# A fitted model's guesses for known or invented materials (not calculations)

ML-HSE06 with spin–orbit coupling gives InP/Al0.5625Ga0.4375As on In0.65Ga0.35As(001) (remark: this method failed a lab check) a conduction-band offset (Al<sub>0.5625</sub>Ga<sub>0.4375</sub>As minus InP) of 0.4 eV.
ML-HSE06 gives O-site At in La<sub>2</sub>Zr(SeO<sub>3</sub>)<sub>2</sub>F<sub>2</sub> (Cmce) (remark: further charges may be stable) a transition level ε(+/0) measured from the VBM of 1.9 eV.